Note: every value here is a machine-learned estimate of the named method's result; none was calculated or measured. Some random noise has been added.

According to ML-predicted DFT-HSE06, the overall cluster binding energy (all species neutral, positive when more stable than the fully separated parts) for the dopant-decorated vacancy BiSiV in diamond-cubic Ge equals 2.12 eV.
The vacancy-dopant cluster binding energy (amount by which the neutral cluster lies below all its isolated neutral parts) that ML-predicted DFT-HSE06 assigns to a vacancy whose nearest neighbours include one B and two As in Ge is about 3.08 eV.
With the ML-predicted DFT-HSE06 functional, the overall binding energy for a cluster of one P and three Ge substituted next to a vacancy in Si (remark: all defects neutral) works out to 3.48 eV.
Going by ML-predicted DFT-HSE06, the E_b (neutral defects, positive means attraction) for the complex formed by palladium substituting for germanium and a hydrogen interstitial in zinc-blende SiGe (modeled as an ordered alloy) should be 2.1 eV.
Evaluating the complex binding energy for neutral pair from neutral constituents (isolated defects minus complex) for a nearest-neighbor Be$_{\mathrm{Ge}}$–Pd$_{\mathrm{i}}$ pair in diamond-cubic Ge with ML-predicted DFT-HSE06 gives 1.68 eV.
System: Ba on Si's site next to Ni on Ge's site in zinc-blende SiGe (F-43m, an ordered alloy); functional: ML-predicted DFT-HSE06; pairing energy (neutral defects, > 0 is attractive): about 1.8 eV.
Modelling Ru on Si's site next to Zr on Ge's site in zinc-blende SiGe (F-43m, an ordered alloy) with ML-predicted DFT-HSE06, one finds that the binding energy (positive if they attract) (between neutral defects) is about 1.20 eV.
If ML-predicted DFT-HSE06 is used for a complex of one vacancy and three N and one Be on adjoining lattice sites in elemental silicon-I (remark: all defects neutral), the resulting cumulative binding energy is about 9.12 eV.
